Estimates, from a fitted model

Each compound, then its ML-estimated direct gap [eV]
BiYbSBr4: 1.70
PbRb4Cl6: 5.29
orthorhombic RhSF (Pnma, No. 62): 1.85
monoclinic K1.98Cs0.02ZrO3 (C2/c, No. 15): 5.44
W3Cr2O12: 2.89
Al0.33Fe1.67O3: 2.41
InNaGe2Se6: 2.38
Ge0.89Pb0.11S: 1.45
cubic Sr3Ge2Ag2Se8 (I-43d, No. 220): 1.98
ScLaBa3S6: 2.86
Zn6S5Cl1.95F0.05: 3.51
Hg3In6NdKSe14: 1.58
Se2BiSbS: 0.79
Ba0.24Sr0.76TiO3 (Pm-3m): 3.67
In2NiSe4: 1.11
Co1.96Ni0.04SiO4: 3.11
Fe4SiC4: 0.78
ZnAs0.2P1.8: 2.28
In5S8Tl: 2.69
Sn0.88In0.12S: 1.30
As2Ba2O5: 4.14
Mg5BaAs4: 1.99
Ag3CuIn4Se8: 1.01
CrCo3NaTe4: 0.27
Ge0.9Sn0.1S: 1.54
Rb3Al7O12: 6.25
Ge0.2Sn0.8S: 1.37
Ga2CoSe4: 1.63
Sn2SeS: 1.13
MgN2O6: 5.48
ZrHoLiSrSe5: 1.69
Si0.046Ge0.945Ga0.009: 0.93